## cubic As4Mg6O19 (space group I23), v_O^{0}, O-rich
ML-DFT (r2SCAN) results
formation energy E_f: 0.18 eV

## orthorhombic Mn2FeNi (space group Pmm2), v_Fe^{0}, Fe-rich
ML-DFT (r2SCAN) results
formation energy E_f: 1.49 eV